Estimated by a model fitted to DFT

ZnAl$_{2}$Te$_{4}$(100) deposited on Nb$_{2}$Se$_{9}$(001) by estimated r2SCAN+rVV10 => work of separation 0.3 J/m²
TaSi$_{2}$(10$\bar{1}$0) deposited on SrHg(100) by estimated r2SCAN+rVV10 => work of separation 2.14 J/m²
TaP(001) deposited on IrO$_{2}$(110) by estimated r2SCAN+rVV10 => work of separation 5.8 J/m²
YB$_{12}$(111) deposited on W$_{2}$B(101) by estimated r2SCAN+rVV10 => work of separation 5.4 J/m²
Be(0001) on ZnF2(100) (rutile structure) by estimated r2SCAN+rVV10 (remark: this method has passed no lab check, and failed one on pairs that react) => work of separation 1.34 J/m²
Ti$_{6}$O(0001) deposited on Sc$_{2}$C(10$\bar{1}$0) by estimated r2SCAN+rVV10 => work of separation 2.72 J/m²
NbP(101) deposited on SnTe(111) by estimated r2SCAN+rVV10 (remark: this method failed a lab check: work of separation) => work of separation 1.13 J/m²
Li$_{3}$Sb(110) deposited on Sr$_{3}$Ti$_{2}$O$_{7}$(001) by estimated r2SCAN+rVV10 => work of separation 0.89 J/m²
SnSe(010) (Cmcm) deposited on YCuS$_{2}$(100) by estimated r2SCAN+rVV10 => work of separation 0.37 J/m²
TaB$_{2}$(10$\bar{1}$1) deposited on TaSe$_{3}$(001) by estimated r2SCAN+rVV10 => work of separation 0.92 J/m²
ZrTe$_{3}$(001) deposited on FeAl$_{3}$Si$_{2}$(001) by estimated r2SCAN+rVV10 => work of separation 1 J/m²
PrCd(110) deposited on ScRh$_{3}$(100) by estimated r2SCAN+rVV10 => work of separation 3.91 J/m²
cubic C(110) deposited on TiS$_{3}$(001) by estimated r2SCAN+rVV10 => work of separation 1.18 J/m²
Fm-3m Pt(111) on P6/mmm HfB2(0001) by estimated r2SCAN+rVV10 => work of separation 6.33 J/m²
ZrSi(001) deposited on Gd$_{2}$Ti$_{2}$O$_{7}$(110) by estimated r2SCAN+rVV10 (remark: this method failed a lab check: work of separation) => work of separation 1.73 J/m²
Co$_{2}$Si(001) deposited on Mo$_{3}$Ge(100) by estimated r2SCAN+rVV10 => work of separation 4.61 J/m²
Im-3m V(110) on R-3m Sr2NBr(10-14) by estimated r2SCAN+rVV10 (remark: this method failed a lab check: work of separation) => work of separation 1.46 J/m²
Ti(10$\bar{1}$1) deposited on Nb$_{5}$Te$_{4}$(100) by estimated r2SCAN+rVV10 => work of separation 1.87 J/m²
AlB$_{2}$(10$\bar{1}$1) deposited on V$_{8}$N(100) by estimated r2SCAN+rVV10 => work of separation 5.54 J/m²
Hf(10$\bar{1}$1) deposited on Al(110) by estimated r2SCAN+rVV10 => work of separation 3.37 J/m²
Co$_{2}$MnGa(110) deposited on PrScO$_{3}$(100) by estimated r2SCAN+rVV10 (remark: this method failed a lab check: work of separation) => work of separation 2.04 J/m²
Zr(0001) on top of β-gallia-type Al$_{2}$O$_{3}$(100) by estimated r2SCAN+rVV10 (remark: this method failed a lab check: a work of adhesion's change between two substrates) => work of separation 1.33 J/m²
Pd(001) on top of BeAl$_{2}$O$_{4}$(101) by estimated r2SCAN+rVV10 (remark: this method failed a lab check: a work of adhesion's change between two substrates) => work of separation 1.52 J/m²
Pnma CaZrO3(100) on Pnma LaFeO3(100) by estimated r2SCAN+rVV10 => work of separation 3.06 J/m²
CoGe$_{2}$(110) deposited on IrO$_{2}$(101) by estimated r2SCAN+rVV10 => work of separation 2.79 J/m²
PtGe$_{2}$(110) deposited on LaOF(101) by estimated r2SCAN+rVV10 (remark: this method failed a lab check: work of separation) => work of separation 0.79 J/m²
Na(110) on V-ended SrVO3(001) (cubic perovskite structure) by estimated r2SCAN+rVV10 (remark: this method has passed no lab check, and failed one on pairs that react) => work of separation 1.5 J/m²
NdZn(110) deposited on Ca$_{2}$SiO$_{4}$(010) by estimated r2SCAN+rVV10 (remark: this method failed a lab check: work of separation) => work of separation 1.25 J/m²
InI(001) deposited on HfS$_{2}$(0001) by estimated r2SCAN+rVV10 => work of separation 0.27 J/m²
tetragonal MoO$_{2}$(100) deposited on LaRu$_{2}$(110) by estimated r2SCAN+rVV10 => work of separation 2.46 J/m²
Ta$_{3}$B$_{2}$(110) deposited on CuAl(11$\bar{2}$) by estimated r2SCAN+rVV10 => work of separation 4.07 J/m²
Fm-3m K2PdCl6(110) on Pnma Bi2S3(100) by estimated r2SCAN+rVV10 => work of separation 0.22 J/m²